Estimates, from a fitted model

Table. ML-estimated shear modulus [GPa].
Cd$_{0.5}$Zn$_{0.5}$As$_2$ is 25.5
BiSb$_3$As$_4$ is 24.6
fluorine (F) is 3.52
MnMg₉C₄N₁₂ is 43.3
KMnZnF$_5$ is 28.4
BeGa$_2$O$_4$ [Pnma, #62] is 108
Ba$_{0.92}$Co$_4$Sb$_{5.6}$Sn$_{6.4}$ is 51
garnet-type Al$_2$Mn$_3$Ge$_3$O$_{12}$ is 85
AgSi$_3$Ru$_{12}$ is 105
Ce$_2$Co$_6$Si$_3$ is 65
ZrWFe is 70
FePt$_{0.59}$Co$_{0.41}$ is 70
Ni0.267Al0.623B2 is 138
As$_3$Ta$_{0.75}$Nb$_{0.25}$O$_7$ is 25.5